| Crystal | Space group | Theory | Remark | Result |
|---|---|---|---|---|
| Ga4Sb3P | P-43m | ML-r²SCAN | - | me* 0.07 m_e |
| β-AlGa0.5In0.5O3/β-Ga1.5Al0.5O3 interface, strained to β-Ga2O3 (010) | - | an ML model of a dielectric-dependent hybrid with spin–orbit coupling | this method failed a lab check | valence band offset of β-AlIn0.5Ga0.5O3 with respect to β-Al0.5Ga1.5O3 -0.1 eV |
| NiC4O4·4H2O | C2/c | ML-r²SCAN | - | me* 4 m_e |
| NdTi2HgP5O19 | P1 | ML-r2SCAN+U | without LO-TO splitting | highest-frequency Γ mode without LO–TO splitting 1241 cm⁻¹ |